A fitted model's guesses for materials that may not exist

Crystal, Space group, Theory, Abbe number
cubic ScYLi2Cs4Cl12, Fm-3m, ML-r2SCAN+rVV10 shifted to the HSE06 gap, 41.4
orthorhombic HfTiO4, Pnc2, ML-r2SCAN shifted to the HSE06 gap, 27.6
triclinic C15H12F2Fr4O, P-1, ML-r2SCAN+rVV10 shifted to the HSE06 gap, 27.5
triclinic B20H26N4, P-1, ML-r2SCAN+rVV10 shifted to the HSE06 gap, 34.9
KRb3Gd4Sn4O16, P-421m, ML-r2SCAN shifted to the HSE06 gap, 39.4
triclinic C15H12Si2O6, P-1, ML-r2SCAN+rVV10 shifted to the HSE06 gap, 17.1
monoclinic S12H6Br4, C2/m, ML-r2SCAN+rVV10 shifted to the HSE06 gap, 7.3
YZr2F11, Ibam, ML-r2SCAN shifted to the HSE06 gap, 79
Ba3Sr9Hf4S6O38, P1, ML-r2SCAN shifted to the HSE06 gap, 60.1
Te2SeO7, Pmn21, ML-r2SCAN+rVV10 shifted to the HSE06 gap, 26.9
rhombohedral RuGdBr6, R-3, ML-r2SCAN shifted to the HSE06 gap, 8.4
Sr3Sc2(PO4)4, P21/c, ML-r2SCAN shifted to the HSE06 gap, 67
rhombohedral Fe2RbKCs4F12, R-3m, ML-r2SCAN+U shifted to the HSE06 gap, 67
cubic SnCu3Ba4O9, Pm-3n, ML-r2SCAN shifted to the HSE06 gap, 6.7
monoclinic Mn6H6CdN8O4, C2/c, ML-r2SCAN+rVV10 shifted to the HSE06 gap, 8.7
monoclinic La2Te4O11, C2/c, ML-r2SCAN shifted to the HSE06 gap, 26.8